Machine-learned estimates follow: all values approximate what the named method would give, and none is a calculation or measurement. Some random noise has been added.

If surrogate HSE06 is used for a Pt–Al defect pair (Pt_In–Al_i) in InP, the resulting binding energy (positive if they attract) (between neutral defects) is about 2.1 eV.
For the energy of segregation (dopant at the optimal interface site minus dopant in the semiconductor) for the Mg_Si substitutional defect at the interface of ScGa2 on Si(001) (remark: an idealized interface), the surrogate r²SCAN value is about -2.86 eV.
For In(101) on Mo-terminated Mo2B(001) with an amount of H equivalent to 1/3 ML between them (remark: not checked against measurements), we find the surrogate r²SCAN film-substrate work of separation (including relaxation, with the impurity remaining on the surface where it is more stable) to be 2.06 J/m2.
The surrogate r²SCAN functional places the impurity-modified work of separation for the interface between Ni(001) and O-terminated PtCoO2(0001) containing Cl at a dose of 6.3e14 cm^-2 (remark: not checked against measurements) at 0.2 J/m2.
With surrogate HSE06, the pairing energy (positive = bound) for neutral defects for the complex formed by substitutional Ca on the Si site and the S interstitial in zinc-blende SiGe (alloy with ordered site occupancy) is 2.2 eV.
As for a defect pair in monolayer MoTe2 with the Hf_Te substitutional defect next to the W adatom, the binding energy (cost of moving the two defects far apart, all species neutral) with surrogate HSE06 comes out at 2.03 eV.
The predicted binding energy for neutral defects (energy cost of separating the pair) for the As_C–C_i center in diamond (C), using surrogate HSE06, is 2.9 eV.
